CaPtInGa (Cmc2_1) / ML-r²SCAN / imaginary part of the dielectric constant due to interband transitions at 2 eV: 13.9
AuZnSn2 (R3m) / ML-r²SCAN / imaginary part of the dielectric constant due to interband transitions at 2 eV: 22.0
MgPd4Zn2Sn (P4/mmm) / ML-r²SCAN / imaginary part of the dielectric constant due to interband transitions at 2 eV: 4.16
AgSn4OS2 (P2/m) / ML-r²SCAN / imaginary part of the dielectric constant due to interband transitions at 2 eV: 19.1
TaNi12Sn3 (P4/mmm) / ML-r²SCAN / imaginary part of the dielectric constant due to interband transitions at 2 eV: 22.1
MoMn2Ir (I-4m2) / ML-r²SCAN / imaginary part of the dielectric constant due to interband transitions at 2 eV: 33.5
W8Mo (I4/mmm) / ML-r²SCAN / imaginary part of the dielectric constant due to interband transitions at 2 eV: 24.9
Hf2Ni3YAl2 (P3m1) / ML-r²SCAN / imaginary part of the dielectric constant due to interband transitions at 2 eV: 14.9
Ba2InGe3 (Fmmm) / ML-r²SCAN / imaginary part of the dielectric constant due to interband transitions at 2 eV: 9.2
YCoRuP2 (I-4m2) / ML-r²SCAN / imaginary part of the dielectric constant due to interband transitions at 2 eV: 16.2
Ti2ZrAl (P4/mmm) / ML-r²SCAN / imaginary part of the dielectric constant due to interband transitions at 2 eV: 23.9
LaPt2CuSi2 (P-3m1) / ML-r²SCAN / imaginary part of the dielectric constant due to interband transitions at 2 eV: 10.0